Rough figures, taken from calculations and perturbed at random

* wurtzite AlN, nitrogen atom at an interstitial site: approximate HSE06 location of ε(-1/-3) above the valence band edge 5.28 eV
* zinc-blende gallium antimonide, interstitial vanadium diffusion, 2+ charge state, unpaired electrons: 3: approximate r2SCAN meta-GGA migration barrier (in all three dimensions) 0.86 eV
* β-Ga2O3, complex of iron at a gallium site and a Mg_Ga substitution: approximate HSE06 binding energy (positive if they attract) (between neutral defects) 0.92 eV
* monoclinic HfO2 in P21/c, calcium at a hafnium site paired with an indium atom occupying a hafnium site: approximate HSE06 (remark: the host may rearrange around Ca_Hf–In_Hf(-1); the host may rearrange around Ca_Hf(0)) charge-conserving binding energy for Ca_Hf(0) + In_Hf(-1) → Ca_Hf–In_Hf(-1) 0.37 eV
* zircon-type HfSiO4, Ti on Hf's site next to a vacancy of O: approximate HSE06 fixed-charge binding energy (q = -2) 0.78 eV
* silicon, complex of a Te atom occupying a Si site and substitutional Zn on the Si sublattice: approximate HSE06 (+1/0) level measured from the valence band maximum 0.48 eV
* InGaZnO4 in P2/m, Al at a Zn site paired with a N atom occupying an O site, an ordered alloy: approximate HSE06 (remark: Al_Zn–N_O(+5) has rearranged away from the named sites; Al_Zn–N_O(+5) may not be converged; the host may rearrange around Al_Zn–N_O(+5); N_O(+5) may not be converged) complex binding energy with E_F at the valence band's top -2.05 eV
* MgO in Fm-3m, vacant O site beside an O vacancy: approximate HSE06 depth of the +4/+3 level below the CBM 4.96 eV
* 2H-WSe2 in P63/mmc, Cl on Se's site next to a vacancy of Se: approximate HSE06 charge transition level (+1/0) below the conduction band minimum 1.27 eV
* quartz-type GeO2, first-neighbour pair formed by N at a site normally held by O and Y substituting for Ge: approximate HSE06 (remark: N_O–Y_Ge can rearrange into a lower defect; Y_Ge can rearrange into a lower defect) stabilization energy of the pair in N_O(0) + Y_Ge(0) → N_O–Y_Ge(0) 1.13 eV
* BN in F-43m, Ag in interstitial configuration in charge state +1, zinc-blende: approximate HSE06 migration barrier (in all three dimensions) 2.03 eV
* 4H-SiC, V_C vacancy next to a Si vacancy: approximate HSE06 transition level below conduction band (0/-1) 1.11 eV